Machine-learning estimates for known or invented materials

Calculations on CoLiAs in P4/nmm, no. 129 with ML-r2SCAN meta-GGA yield a bulk modulus K of 61 GPa. Calculations on BaCu2As2O8 in P21/c, no. 14 with ML-r2SCAN meta-GGA yield a bulk modulus K of 64 GPa. Calculations on W2Mo2ScC in Pmm2, no. 25 with ML-r2SCAN meta-GGA yield a bulk modulus K of 238 GPa. With ML-r2SCAN meta-GGA, we obtain for Ti2IrSi2 in P4/mbm a bulk modulus K of 197 GPa.